Surrogate-model predictions for real and hypothetical materials (not simulated directly):

At the ML-hybrid DFT (HSE06) level, K<sub>2</sub>Rb<sub>4</sub>Ag<sub>3</sub>As<sub>3</sub> [P-1] shows an estimated E<sub>gap</sub> of 1.6 eV. At the ML-r²SCAN with hybrid band edges level, a film of a-Sn<sub>0.7</sub>Si<sub>0.3</sub>O<sub>2</sub> on ML MoTe<sub>2</sub> (remark: a learned potential made the glass; this method failed a lab check) shows a band offset CBM(insulator) − CBM(semiconductor) of -1.1 eV. At the ML-DFT (LDA) level, Y26Sb [C2/m] shows a bulk elastic modulus of 45 GPa. According to ML-DFT (r2SCAN), Ta<sub>5</sub>AlAs<sub>2</sub> [I4/mcm] has a plasma frequency of 3.5 eV. According to ML-r²SCAN with HSE06's shift, Ba<sub>0.54</sub>Al<sub>0.25</sub>Nb<sub>0.21</sub>O<sub>1.44</sub> glass (remark: a learned potential made the glass; this method failed a lab check) has an estimated optical gap E<sub>opt</sub> from Tauc extrapolation of 4.8 eV. According to ML-r²SCAN with HSE06 band edges, the CoSn<sub>2</sub>/Ge(111) metal-semiconductor junction (remark: this method failed a lab check) has an n-type Schottky barrier of 0.7 eV. According to ML-r²SCAN+rVV10 with HSE06 band edges, the cubic HfO<sub>2</sub>(110)/bixbyite Tm<sub>2</sub>O<sub>3</sub>(110) interface (remark: 4f levels left out) has a band offset VBM(film) − VBM(substrate) of 0.6 eV. At the ML-HSE06 with spin–orbit coupling level, AlAs0.8125Sb0.1875/GaP on GaAs(001) (remark: this method failed a lab check) shows a band offset CBM(second layer) − CBM(first layer) of 0.0 eV. At the ML-r²SCAN+rVV10 level, orthorhombic V<sub>2</sub>MoO<sub>8</sub>(010) with a cubic PbF<sub>2</sub>(111) overlayer (remark: this method failed a lab check) shows a work of separation of 0.9 J m⁻². At the ML-r²SCAN+rVV10 with HSE06 band edges level, Sn on In's site in AgInSe2 [I-42d] (remark: further charges may be stable) shows an ε(0/+) − E<sub>v</sub> of 0.9 eV. According to ML-r²SCAN+rVV10, rhombohedral Bi<sub>2</sub>Te<sub>3</sub>(0001) with a B1 NdS(100) overlayer (remark: this method failed a lab check) has a work of separation of 0.8 J m⁻². According to ML-DFT (r2SCAN), a neutral N vacancy in ScZr3N4 [C2/m] (N-rich) has an E<sub>form</sub> of 3.8 eV. At the ML-r²SCAN with HSE06's shift level, amorphous Ge39Sb11S50 (remark: a learned potential made the glass; this method failed a lab check) shows an estimated optical gap E<sub>opt</sub> from Tauc extrapolation of 1.0 eV. According to ML-r²SCAN+rVV10, cubic Si(111) with a trigonal Ag<sub>2</sub>BaS<sub>2</sub>(10-11) overlayer (remark: this method failed a lab check) has a work of separation of 1.4 J m⁻². At the ML-DFT (r2SCAN) level, Ge<sub>0.07</sub>Se<sub>0.38</sub>S<sub>0.55</sub> glass (remark: a learned potential made the glass) shows a static relative permittivity ε<sub>r</sub> of 5.8. At the ML-DFT (r2SCAN) level, fluorine in copper at 500 K shows a segregation free energy at grain boundaries (ΔF<sub>seg</sub>) of -1.0 eV. At the ML-r²SCAN+rVV10 level, As(C2H6OS)2(SCN)2 [P-1] (remark: without LO-TO splitting) shows an ω<sub>max</sub>(Γ) of 3472 1/cm. At the ML-DFT (r2SCAN) level, a dilute Hf solute in Al [I4/mmm] shows an impurity solution energy relative to its pure element of -1.1 eV. According to ML-hybrid DFT (HSE06), Ca2Sc2Al2Te3O16 [C2/c] has an estimated E<sub>gap</sub> of 4.0 eV. At the ML-r²SCAN with HSE06 band edges level, the YNi<sub>5</sub>/3C-SiC(110) metal-semiconductor junction (remark: this method failed a lab check) shows an n-type Schottky barrier of 0.6 eV. According to ML-r²SCAN+rVV10, monolayer HfSe2 on Ir(110) has an unrelaxed work of adhesion of 1.6 J m⁻². According to ML-PBEsol with spin–orbit coupling, TaB<sub>2</sub> [P4<sub>2</sub>/mnm] has a bulk resistivity at room temperature of 10 μΩ-cm. At the ML-r²SCAN+rVV10 with HSE06 band edges level, I4/mcm Ba3SiO5(112) on C2/m SrBi2O4(100) shows a band offset VBM(film) − VBM(substrate) of 1.2 eV. According to ML-DFT (r2SCAN), the AgAlSeS (100) surface [P1] has a surface formation energy of 0.5 J m⁻².